Machine-learning estimates, not calculations

| Formula | Method | Remark | W_sep [J/m2] |
|---|---|---|---|
| P4/nmm InBi(001) on P3121 GaAsO4(01-12) | estimated r2SCAN+rVV10 | this method failed a lab check: work of separation | 0.47 |
| film of Pm3̄m TiRu(100) on I4/mcm Hf₂Ge(101) | estimated r2SCAN+rVV10 | - | 4.21 |
| film of Pm3̄m HoTl(100) on Fm3̄m Au(100) | estimated r2SCAN+rVV10 | - | 3.38 |
| film of P4/mbm Hf₃Si₂(110) on C2/m NbTe₂(201̄) | estimated r2SCAN+rVV10 | - | 2.61 |
| Fm-3m NaI(100) on Fm-3m MgO(100) | estimated r2SCAN+rVV10 | - | 0.25 |
| film of Cmcm CaAg(001) on I4̄2d AgAlS₂(101) | estimated r2SCAN+rVV10 | this method failed a lab check: work of separation | 1.62 |
| Pnma LaBO3(100) on P42/mbc SeO2(100) | estimated r2SCAN+rVV10 | - | 0.91 |
| film of Im3̄m Mo(110) on P3̄m1 La₂O₂Se(011̄1) | estimated r2SCAN+rVV10 | this method failed a lab check: work of separation | 1.54 |
| Pm-3m FeRh(100) on P6/mmm YB2(11-20) | estimated r2SCAN+rVV10 | - | 3.55 |
| film of I4/mmm Hf₃Te₂(001) on Pnnm CuSe₂(010) | estimated r2SCAN+rVV10 | - | 0.37 |
| film of P6₃/mmc Ti₃SiC₂(0001) on Pm3̄m HfRu(110) | estimated r2SCAN+rVV10 | - | 4.62 |
| P6/mmm HfB2(0001) on P6/mmm YB2(10-11) | estimated r2SCAN+rVV10 | - | 3.51 |
| Ce(111) on top of B-terminated YB₂(0001) | estimated r2SCAN+rVV10 | this method has passed no lab check, and failed one on pairs that react | 5.7 |
| film of Pmmn TaNi₃(001) on P4/mmm CoPt(001) | estimated r2SCAN+rVV10 | - | 4.32 |
| film of Fm3̄m Au(110) on I4/mcm TlInSe₂(211) | estimated r2SCAN+rVV10 | this method failed a lab check: work of separation | 1.03 |
| film of P6₄22 TaSi₂(0001) on R3̄ Y₆WO₁₂(101̄1) | estimated r2SCAN+rVV10 | this method failed a lab check: work of separation | 1.89 |